Estimated by a model fitted to DFT

formula	functional	interfacial work of separation [J/m2]
P6/mmm YGa2(0001) on R-3m MoB2(10-11)	estimated r2SCAN+rVV10	3.55
film of β-ThCl<sub>4</sub>(101) on tetragonal SrS<sub>2</sub>(112)	estimated r2SCAN+rVV10	0.71